Q: What does an ML model of a dielectric-dependent hybrid with spin–orbit coupling give for a Na0.5K0.5NbO3/Na0.5K0.5TaO3 heterostructure on PbZr0.5Sn0.5O3(001) (remark: this method failed a lab check)?
A: The valence band discontinuity ΔEv (positive if higher in K0.5Na0.5NbO3) is 0.27 eV.

Task: estimate the ML-DFT-r2SCAN result for Zr16Ta9Sn3P3C17 (P-6m2).
Answer: plasma frequency 2.88 eV

Q: What does ML-r²SCAN+rVV10 with HSE06 band edges give for Na2S(111) [Fm-3m] on WSe2(0001) [P6_3/mmc], lattice match 2?
A: The valence band discontinuity ΔEv (positive if higher in Na2S) is 0.02 eV.

Q: What does ML-r²SCAN+rVV10 give for single-layer MoSi2N4 supported on Td-MoTe2?
A: The ideal work of separation (unrelaxed) is 0.27 J m⁻².

Task: estimate the ML-RPBE result for the Y10ZrTe2As9(100) surface (I4/mmm).
Answer: N adsorption energy (RPBE) 0.31 eV

Task: estimate the ML-r²SCAN with HSE06 band edges result for HfW2 on β-Ga2O3(010) (remark: this method failed a lab check).
Answer: Schottky barrier to the conduction band 0.24 eV

Task: estimate the ML-r²SCAN with HSE06 band edges result for Zr(Ge) in Fr2GeOS2 (C2/m) (in the growth limit that most favours this defect) (remark: further charges may be stable).
Answer: midgap formation energy 1.17 eV

Task: estimate the ML-DFT-r2SCAN result for In4Rh2O9 (P-3c1).
Answer: shear modulus G 68 GPa